Inset: Mo2H4Se4Br5O6 (R-3); ML-estimated volume per atom V₀ = 20.1 Å³.